None of the values below was calculated or measured; each is a machine-learned estimate of what the named method would yield. Some random noise has been added.

Within surrogate r2SCAN, the work of separation (relaxed separated slabs minus the joined interface, per unit area, with the impurity on its preferred side) for the La(111)-on-anti-rutile-type Ti2N(101) interface carrying 2.6e14 atoms/cm² of F (remark: not checked against measurements) comes to about 1.6 J/m2.
Note on a layer of Ba(110) on a substrate of calcium hexaboride-type LaB6(111) with C at 0.38 monolayer coverage sandwiched between them (remark: this method has passed no lab check, and failed one on pairs that react): work of separation after relaxation with surrogate r2SCAN+rVV10 is 1.6 J/m².
For an overlayer of Co(0001) on CrB-type VB(111) with 8.6 atoms of Cl per square nanometre at the buried interface (remark: this method has passed no lab check, and failed one on pairs that react), the separation energy per unit area (after relaxation, impurity kept on the side that minimizes the energy) expected from surrogate r2SCAN+rVV10 is about 0.7 J/m².
What does surrogate r2SCAN give for the relaxed work of separation (impurity left on the energetically preferred surface) of Rh(001) deposited over 3.3 atoms of H per square nanometre on orthorhombic perovskite-type LaScO3(100) (remark: not checked against measurements)? 1.56 J/m².
Surrogate r2SCAN puts the interfacial work of separation for the W(110)/orthorhombic perovskite-type LaScO3(100) junction incorporating 12.0 atoms/nm² of Cl (remark: not checked against measurements) at 0.4 J/m2.
The surrogate r2SCAN prediction for the separation energy per unit area (after relaxation, impurity kept on the side that minimizes the energy) of Ag(001) in contact with rutile-type IrO2(101) across an interface containing 1.3e15 Cr atoms per square centimetre (remark: not checked against measurements) is 2.19 J/m2.
The short answer is that the surrogate r2SCAN+rVV10 interfacial work of separation (both surfaces relaxed, impurity retained by the one that binds it more strongly) for β-YF3-type YF3(111) covered first with Cl at 1.00 monolayer coverage and then with Ta(110) (remark: this method failed a lab check: a work of adhesion's change between two substrates) is 0.6 J/m2.
The value we adopt for the surrogate r2SCAN+rVV10 work of separation (relaxed separated slabs minus the joined interface, per unit area, with the impurity on its preferred side) of W(110) on Pd2Si(0001) (Fe2P structure) with 12.5 atoms/nm² of H where the two meet (remark: this method has passed no lab check, and failed one on pairs that react) is about 1.9 J/m².
For a system consisting of the Ga(010)/rock salt-type ZrC(001) junction incorporating 1.0e15 F atoms per square centimetre (remark: not checked against measurements), the surrogate r2SCAN work of separation (relaxed separated slabs minus the joined interface, per unit area, with the impurity on its preferred side) is 1.5 J/m².
The predicted work of separation (relaxed separated slabs minus the joined interface, per unit area, with the impurity on its preferred side) for the Sr(111)/TiAl-ended Ti3AlC(001) (antiperovskite structure) interface after the addition of Cl at 10.8 atoms per nm² (remark: not checked against measurements), using surrogate r2SCAN, is about 0.53 J/m².
